{"formula": "CuHg₂AlSe₄", "sg": "I-4", "case": "Hg vacancy (V_Hg), in the growth limit that most favours this defect", "xc": "ML-r2SCAN+rVV10 with HSE06 band edges", "remark": "further charges may be stable", "energy of formation for net charge +2 with the electron chemical potential at the VBM [eV]": 1.9}
{"formula": "BeZnSe₂", "sg": "R3m", "case": "Be vacancy (V_Be), in the growth limit that most favours this defect", "xc": "ML-r2SCAN+rVV10 with HSE06 band edges", "remark": "further charges may be stable", "energy of formation for net charge +2 with the electron chemical potential at the VBM [eV]": 2.1}